Approximate values from a learned model for real and hypothetical materials (not calculations).

Within ML-r²SCAN+U, tetragonal Rb$_{3}$U$_{5}$Ti$_{4}$Sb$_{2}$O$_{28}$ (No. 139) is found to have an estimated band-gap energy of 1.62 eV.